crystal; symmetry; case; method; remark; result
a-MgO-SiO₂-Al₂O₃ (43.5 mol% SiO₂ and 8.7 mol% Al₂O₃, balance MgO); -; -; ML-r2SCAN meta-GGA; a learned potential made the glass; predicted gap with tail states 4.21 eV
LaAlO₃(112̄0) (rhombohedral perovskite type)/AgMg(110) interface; -; -; ML-r2SCAN+rVV10 with HSE06 band edges; -; electron barrier 1.08 eV
Au3Zn on ZnO(000-1); -; -; ML-r2SCAN meta-GGA; -; interface energy 0.75 J/m²
a-TiO₂-Sc₂O₃-SiO₂-Ta₂O₅ (23.1 mol% SiO₂, 12.7 mol% Sc₂O₃ and 2.9 mol% Ta₂O₅, balance TiO₂); -; -; ML-r2SCAN meta-GGA; a learned potential made the glass; formation energy -3.04 eV/atom
V₇Ti₁₆SiO₄₀; P1̄; -; ML-r2SCAN+U; -; mean electron mass 9.7 electron masses
LiLuO2; Pnma; at 300 K; ML-r2SCAN meta-GGA; -; isotopically pure lattice thermal conductivity 6.7 W/(m K)
Ra₂MgAl₂Si₃O₁₃H(100) surface; P2₁/m; from the bulk band edges; ML-r2SCAN+U; -; ionization potential 6.28 eV
amorphous SiO2/HfO2 with an oxide layer of 75% B and 25% Sc; -; -; ML-r2SCAN meta-GGA; "a learned potential made the glass; this method failed a lab check; the HfO2 is largely crystalline"; threshold shift -0.187 V
GaZnPTe; R3m; -; ML-r2SCAN+rVV10; -; mean lattice thermal conductivity with one isotope of each element at 300 K by the Boltzmann equation in r2SCAN 25.5 W/(m K)
Zn₃Pd₁₃; Amm2; -; ML-r2SCAN meta-GGA; -; plasma frequency 4.15 eV
NiSeO₃ homobilayer; -; -; ML-r2SCAN+rVV10; this method failed a lab check; work of separation 0.344 J/m²
Sr2Ge7O16; P21/c; -; ML-r2SCAN meta-GGA; -; hole mass 9.2 m_e
Ag2In2Se3S; C2; Cl on Se's site; ML-DD-RSH-CAM; further charges may be stable; transition level above valence band (0/-1) 1.70 eV
Ta₃PaK₄O₁₂; Im3̄m; -; ML-r2SCAN meta-GGA; -; hole mass 2.17 m_e
niobium pentoxide; C2/m; N_O; ML-HSE06 hybrid DFT; further charges may be stable; transition level above valence band (+1/0) 1.13 eV
amorphous Si72Fe16B12 at 2.531 g/cm³; -; -; ML-r2SCAN+rVV10; a learned potential made the glass; Young's modulus 149 GPa
Fe(110) contact to monolayer PdSe₂; -; -; ML-r2SCAN+rVV10; -; unrelaxed work of separation 3.82 J/m²
Bi₂Ca₆AsSb; P2₁/c; Hᵢ, under the most favorable growth conditions for the defect; ML-r2SCAN+rVV10 with HSE06 band edges; further charges may be stable; formation energy with Fermi level in mid gap 0.91 eV
Mo₅₆Nb₂₆Ti₁₀Mg₈ amorphous alloy; -; -; ML-r2SCAN meta-GGA; a learned potential made the glass; formation energy 0.25 eV/atom
lithium calcium borate; Cc; -; ML-r2SCAN meta-GGA; -; mean lattice thermal conductivity with one isotope of each element at 300 K by the Boltzmann equation in r2SCAN 3.4 W/(m K)
Nb₃Bi₇O₁₈; P1; Hᵢ; ML-DD-RSH-CAM; further charges may be stable; transition level above valence band (0/-1) 3.70 eV
bismuth sulfide; Pnma; W_Bi; ML-HSE06 hybrid DFT; further charges may be stable; transition level above valence band (+1/0) 1.44 eV
Pd in Ru at 500 K; -; -; ML-r2SCAN meta-GGA; -; free energy of segregation to grain boundaries -0.39 eV
BaTlOBr; R3m; -; ML-r2SCAN+rVV10; -; mean electron mass 0.66 electron masses